At the ML-DFT-r2SCAN level, Zr2PON in Pbca shows an average linear thermal expansivity at T = 300 K of 7.1 ppm/K.

According to ML-r2SCAN, quasi-harmonic to first order, MgSiP2 in I-42d has a direction-averaged linear expansion coefficient α_L(300 K) computed with the r2SCAN functional of 4.1 ppm/K.

According to ML-DFT-r2SCAN, TiGeC6O16 in Immm has an average linear thermal expansivity at T = 300 K of 13.9 ppm/K.

At the ML-DFT-r2SCAN level, ZnSO3 in Pbca shows an average linear thermal expansivity at T = 300 K of 12.9 ppm/K.

At the ML-r2SCAN, quasi-harmonic to first order level, the titanium carbide Ti2C in I4_1/amd shows a direction-averaged linear expansion coefficient α_L(300 K) computed with the r2SCAN functional of 4.9 ppm/K.

According to ML-r2SCAN+rVV10, quasi-harmonic to first order, K4TeS in P4/mmm has a direction-averaged linear expansion coefficient α_L(300 K) computed with the r2SCAN functional of 25.1 ppm/K.

According to ML-DFT-r2SCAN, the calcium aluminum oxide CaAl2O4 in P2_1 has an average linear thermal expansivity at T = 300 K of 8.2 ppm/K.

According to ML-r2SCAN, quasi-harmonic to first order, ReRuOs in Cmcm has a direction-averaged linear expansion coefficient α_L(300 K) computed with the r2SCAN functional of 5.6 ppm/K.

According to ML-r2SCAN+rVV10, quasi-harmonic to first order, the tin vanadium iodide SnV2I6 in P-31m has a direction-averaged linear expansion coefficient α_L(300 K) computed with the r2SCAN functional of 19.8 ppm/K.

According to ML-r2SCAN, quasi-harmonic to first order, the praseodymium oxide Pr3O4 in I-43d has a direction-averaged linear expansion coefficient α_L(300 K) computed with the r2SCAN functional of 14.1 ppm/K.

According to ML-r2SCAN+rVV10, quasi-harmonic to first order, the aluminum bismuth arsenide Al4Bi3As in P-43m has a direction-averaged linear expansion coefficient α_L(300 K) computed with the r2SCAN functional of 5.6 ppm/K.

At the ML-r2SCAN, quasi-harmonic to first order level, the palladium vanadium telluride Pd3VTe4 in P2/m shows a direction-averaged linear expansion coefficient α_L(300 K) computed with the r2SCAN functional of 13.9 ppm/K.

According to ML-r2SCAN, quasi-harmonic to first order, LaMg2Ge in P4/mmm has a direction-averaged linear expansion coefficient α_L(300 K) computed with the r2SCAN functional of 17.0 ppm/K.

According to ML-r2SCAN, quasi-harmonic to first order, the lithium tungsten oxide Li4WO5 in I4_1/amd has a direction-averaged linear expansion coefficient α_L(300 K) computed with the r2SCAN functional of 24.2 ppm/K.

At the ML-r2SCAN+rVV10 level, Ba2Al2Te5 in P1 shows an average linear thermal expansivity at T = 300 K of 15.8 ppm/K.

At the ML-r2SCAN, quasi-harmonic to first order level, intermetallic WSn2 in P6_222 shows a direction-averaged linear expansion coefficient α_L(300 K) computed with the r2SCAN functional of 10.3 ppm/K.